Machine-learning estimates, not calculations

| Formula | Method | Remark | Separation work [J/m²] |
|---|---|---|---|
| P63/mmc V2AlC(0001) on P-3m1 MgBr2(0001) | ML-estimated r2SCAN+rVV10 | this method failed a lab check: work of separation | 0.3 |
| Fm-3m Ir(111) covered by Pm-3m ScPd3(111) | ML-estimated r2SCAN+rVV10 | - | 4.5 |
| Pm-3m TiTc(110) covered by Fm-3m Ir2P(110) | ML-estimated r2SCAN+rVV10 | - | 4.9 |
| Fm-3m Ag(111) on R-3m Ge4As2Te7(0001) | ML-estimated r2SCAN+rVV10 | this method failed a lab check: work of separation | 0.8 |